All results below come from a machine-learned surrogate that estimates what the named method would give; none is a calculation or measurement. Some random noise has been added.

In the ML-estimated HSE06 description of the Mg-on-La substitution and the C_La substitutional defect side by side in hexagonal La2O3, the defect binding energy (pair and separate parts all uncharged, positive means bound) is 1.8 eV.
Question: For one N atom in place of a host Si atom at the Ca (fcc)/Si(111) interface (remark: an idealized interface), what is the segregation energy in ML-estimated r2SCAN? Answer: -1.45 eV.
For the pair binding energy for a complex of a single S atom replacing Si and an interstitial Ru atom at nearest-neighbour separation in silicon (remark: all defects neutral), the ML-estimated HSE06 value is 1.0 eV.
The predicted relaxed work of separation (impurity left on the energetically preferred surface) for the Cu(111)/β-gallia-type Ga2O3(010) junction incorporating 5.8 atoms/nm² of B (remark: not checked against measurements), using ML-estimated r2SCAN, is 1.21 J/m2.
Entry for the Cu interstitial where ErBi meets Si(110) (remark: an idealized interface): ML-estimated r2SCAN minimum segregation energy (interface minus semiconductor interior, at the most favourable site) = about -1.7 eV.
The ML-estimated HSE06 value of the binding energy (cost of moving the two defects far apart, all species neutral) for a single In atom replacing Ge immediately neighbouring interstitial B in SiGe, ordered as zinc blende (the real alloy is random) is 1.6 eV.
Note on an interstitial Ru atom at an interface site in the Ga/Si(001) stack (remark: an idealized interface): segregation energy per atom (most stable interface position minus a position inside the semiconductor) with ML-estimated r2SCAN is -1.3 eV.
For the interfacial work of separation (both surfaces relaxed, impurity retained by the one that binds it more strongly) for the W(110)-on-TaN-ended Ta2N(10-11) (ε-Fe2N structure) interface carrying O at 3.5 atoms per nm² (remark: not checked against measurements), the ML-estimated r2SCAN value is 2.3 J/m2.
For the SGe3V complex in Si, we find the ML-estimated HSE06 total binding energy (energy released on assembling the neutral cluster from isolated neutral defects) to be 4.23 eV.
